Read every value below as a machine-learned estimate of what the stated method would give, not as a calculation or measurement. Some random noise has been added.

The ML-predicted r²SCAN functional places the segregation energy (dopant energy at the best interface site minus that inside the semiconductor) for carbon on the Si sublattice at the ZrPt3/silicon(111) interface (remark: an idealized interface) at -0.4 eV.
The E_b for neutral pair from neutral constituents (isolated defects minus complex) for the complex formed by interstitial Zr and a Ru dopant on a Ge site (Zr_i–Ru_Ge) in zinc blende Si0.5Ge0.5 (alloy with ordered site occupancy), according to ML-predicted HSE, is 1.7 eV.
The predicted complex binding energy (sum of the two neutral formation energies minus that of the neutral pair) for a vacancy left by a missing Se atom and one arsenic atom in place of a host Mo atom on neighbouring sites in 1L molybdenum diselenide, using ML-predicted HSE, is about 2.0 eV.
For Mo on B's site next to interstitial Ag in BN (F-43m), the complex binding energy (neutral pair from neutral constituents, isolated defects minus complex) expected from ML-predicted HSE is 1.7 eV.
In the ML-predicted r²SCAN description of the Te_Ge substitutional defect at the interface between a-La0.6Al0.4O1.5 and germanium(001) (remark: an idealized interface; a learned potential made the glass), the best-site segregation energy is -1.47 eV.
For lithium chloride (110) (rock salt type) coated with platinum(111), with 0.27 ML of carbon at the boundary (remark: not checked against measurements), we find the ML-predicted r²SCAN film-substrate work of separation (including relaxation, with the impurity remaining on the surface where it is more stable) to be 0.2 J m⁻².
The short answer is that the ML-predicted r²SCAN film-substrate work of separation (including relaxation, with the impurity remaining on the surface where it is more stable) for the ruthenium aluminide (110)/molybdenum monocarbide (10-10) (tungsten carbide type) stack with a sheet density of 4.1e14 aluminum atoms per cm² between the layers (remark: not checked against measurements) is about 1.89 J m⁻².
The association energy for neutral defects (> 0 is attractive) that ML-predicted HSE assigns to indium on a lattice site next to interstitial palladium in Ge is 1.2 eV.
As for sulfur occupying one Ge site at the junction of YPb3 (relaxed from COD 1522335) and germanium(001) (remark: an idealized interface), the segregation energy with ML-predicted r²SCAN comes out at -3.33 eV.
Evaluating the pairing energy (positive means attraction) for neutral pair from neutral constituents for the S–Cr complex (SO–CrBe) in bromellite (beryllia) with ML-predicted HSE gives -0.03 eV.
Turning to Ba on Ga's site next to C on Ga's site in β-Ga2O3 (C2/m), the ML-predicted HSE binding energy (positive if they attract) (between neutral defects) amounts to 4.1 eV.
Next is bismuth on a host lattice site where ytterbium (fcc) meets silicon(110) (remark: an idealized interface), where ML-predicted r²SCAN puts the dopant segregation energy (positive if the dopant prefers the semiconductor interior to every interface site) at about -2.47 eV.
The entry for zinc(0001) bonded to V-terminated trivanadium silicide (111) (A15 type) with boron at a dose of 4.0e14 cm^-2 in between (remark: not checked against measurements) records the ML-predicted r²SCAN relaxed work of separation as 2.9 J m⁻².
Entry for the gold(001)/TaN-terminated ditantalum nitride (10-11) (ε-Fe2N type) stack with 4.9e14 atoms/cm² of magnesium between the layers (remark: this method has passed no lab check, and failed one on pairs that react): ML-predicted r2SCAN+rVV10 work of separation = 2.5 J m⁻².
Based on ML-predicted HSE, the association energy (energy released on pairing, with all species neutral) for a complex of a single titanium atom replacing Te and an adsorbed oxygen atom at nearest-neighbour separation in 1L molybdenum ditelluride is estimated at 2.5 eV.
Property: segregation energy (minimum dopant energy over interface sites minus its energy within the semiconductor); system: a single boron interstitial at the interface between titanium disilicide (C54) and SiGe(110) (remark: an idealized interface); ML-predicted r²SCAN value: -4.06 eV.
Density functional theory with ML-predicted r²SCAN puts the energy of segregation (dopant at the optimal interface site minus dopant in the semiconductor) for selenium on the Si sublattice located at the silicon(001)/TiIr boundary (remark: an idealized interface) at about -2.4 eV.
ML-predicted r²SCAN solute segregation energy (energy with the dopant at its preferred interface site less that with it in the semiconductor) for one chromium atom in an interstitial position located at the silicon(110)/gold boundary (remark: an idealized interface): about -1.1 eV.
